{"formula": "Ag₃NaO₄", "sg": "Pmmm, orthorhombic", "xc": "ML-r²SCAN", "remark": "without LO-TO splitting", "highest optical phonon frequency at Γ [cm^-1]": 524}
{"formula": "C", "sg": "P63/mmc", "case": "dilute Ba solute", "xc": "ML-r2SCAN+rVV10", "heat of solution ΔH_sol from the pure element [eV]": 7.6}